* Ba2ZnN2 in I4/mmm, Mn on Zn's site: ML-r²SCAN with HSE06 band edges (remark: further charges may be stable) transition level ε(1−/0) measured from the VBM 1.00 eV